Approximate values: calculated results with some random noise added.

Checked the approximate r2SCAN+rVV10 with HSE06 band edges conduction band lineup (ScNiSb measured from GeSe) for F-43m ScNiSb(110) on Pnma GeSe(001) and got about -0.72 eV.
The table lists the approximate r²SCAN minimum segregation energy for the Ir(P) alloy at 800 K as about -2.23 eV.
Within approximate HSE06, the metastable charge-state transition level (2+/1+) under the CBM for a pair made of Be substituting for Ga and C substituting for O (Be$_{Ga}$–C$_{O}$) in β-gallium oxide (C2/m, No. 12) comes to about 1.35 eV.
For diffusion of interstitial Sb in α-quartz germanium dioxide (+3 charge state), the upper bound on the 3D migration barrier expected from approximate r²SCAN is about 1.06 eV.
Turning to a pair made of N substituting for S and H in an interstitial position (N$_{S}$–H$_{i}$) in 2H-molybdenum disulfide (P6$_3$/mmc, No. 194), the approximate HSE06 binding energy (E$_F$ = E$_v$ + E$_g$/2, > 0 is attractive) amounts to about 3.31 eV.
Method: approximate HSE06; property: binding energy (N$_{O}^{1+}$ + Sr$_{Hf}^{2-}$ -> (N$_{O}$-Sr$_{Hf}$)$^{1-}$, > 0 is attractive); structure: a pair made of N substituting for O and Sr substituting for Hf (N$_{O}$–Sr$_{Hf}$) in ferroelectric orthorhombic hafnium oxide; value: 1.15 eV.
The value we adopt for the approximate r²SCAN migration energy (E$_m$) for three-dimensional transport of diffusion of interstitial Ge in zinc-blende gallium phosphide (+2 charge state) is about 1.29 eV.
System: a pair made of Ti substituting for Ga and the O vacancy (Ti$_{Ga}$–V$_{O}$) in monoclinic gallium oxide; functional: approximate HSE06; charge-state transition level (1+/0) referenced to the VBM: 3.47 eV.
This section concerns vacancy-mediated Al diffusion on the Ni sublattice in fcc nickel, whose impurity-vacancy binding energy (positive for attraction) in approximate r²SCAN is about 0.0 eV.
The short answer is that the approximate r2SCAN (Ansatz, unrelaxed, k points: 4) ΔE$_{seg}$ (bulk reference) for P for Si in plane 2 (site 1, with 3 Ge and 1 Si as neighbours) at a contact of amorphous Ni0.50(Si,Ge)0.50 on Si0.5Ge0.5, sample 4 is -0.78 eV.
Approximate HSE06 predicts the binding energy (neutral pair from neutral constituents, > 0 is attractive) for a pair made of C substituting for O and Zn substituting for In (C$_{O}$–Zn$_{In}$) in c-indium oxide to be 4.06 eV.
The approximate r2SCAN+rVV10 data give the interfacial work of separation for V$_3$Sb (110)/vanadium (110) as about 5.32 J m-2.
For the binding energy (neutral pair from neutral constituents, > 0 is attractive) for a pair made of O in an interstitial position and O in an interstitial position (O$_{i}$–O$_{i}$) in 4H-silicon carbide, the approximate HSE06 value is 0.57 eV.
When N on B's site next to a vacancy of B in h-BN (P63/mmc) (remark: the host may rearrange around N_B–v_B(-3); N_B–v_B(-3) may not be converged; v_B(-3) may not be converged; v_B can rearrange into a lower defect) is treated with approximate HSE06, the binding energy (N$_{B}^{0}$ + V$_{B}^{3-}$ -> (N$_{B}$-V$_{B}$)$^{3-}$, > 0 is attractive) is 0.74 eV.
The Schottky barrier to the valence band for monolayer BiOBr on Co(10-10) (remark: this method failed a lab check: a barrier's change between two contacts, against spectra), according to approximate r2SCAN+rVV10 with HSE06 band edges, is 3.5 eV.
For barium on top of gallium phosphide (110) (remark: this method failed a lab check: a barrier's change between two contacts on one III–V crystal; this method failed a lab check: a barrier's change between two nitrides or other such compounds on Si or Ge), the Schottky barrier to the valence band expected from approximate r2SCAN with HSE06 band edges is about 1.24 eV.
Our approximate r²SCAN estimate of the upper bound on the 3D migration barrier for diffusion of interstitial Ru in monoclinic zirconia (+1 charge state, unpaired electrons: 1) is 3.8 eV.
